Machine-learning estimates, not calculations

## BN [F-43m], Cr_i interstitial paired with an extra, interstitial Fe atom
ML-predicted HSE06 results
remark: shallow levels aren't counted
(+3/+2) level measured from the valence band maximum: 1.22 eV

## wurtzite GaN, Ga_N-Ta_Ga pair
ML-estimated HSE06 results
remark: shallow levels aren't counted
transition level above valence band (+3/+2): 0.6 eV

## monoclinic HfO2, Te in place of one O atom beside Sn substituting for Hf
ML-predicted HSE06 results
remark: shallow levels aren't counted
thermodynamic charge transition level (+2/0) from the valence band: 1.89 eV

## bulk 2H-MoS2, Ca substituting for Mo next to P at a S site
estimated HSE06 results
remark: shallow levels aren't counted
transition level above valence band (-1/-2): 1.06 eV